A fitted model's guesses for possibly hypothetical materials:

With ML-r2SCAN+rVV10, we obtain for Ca5SnSe6 in C2/m a predicted E_gap of 2.24 eV.
With ML-r2SCAN+rVV10, we obtain for orthorhombic NaCuZrS3 in Pnma, no. 62 a rigidity modulus of 25.4 GPa.
With ML-r2SCAN+rVV10, we obtain for monolayer PtSe2 contacted by Tl(0001) an ideal work of separation (unrelaxed) of 0.59 J m-2.
With ML-r2SCAN+rVV10, we obtain for NiAl(110) on Pd2Si(11−21) (Fe2P structure) (remark: this method failed a lab check) an ideal work of separation (W_sep) of 2.98 J m-2.